Estimated by a model fitted to DFT

A Ta–Ag defect pair (Ta(Ga)–Ag(Ga)) in monoclinic Ga₂O₃ was studied in ML-HSE, where its E_bind for (Ag(Ga)-Ta(Ga))²⁺ formed from Ag(Ga)⁰ + Ta(Ga)²⁺ (energy released on pairing) equals 0.37 eV.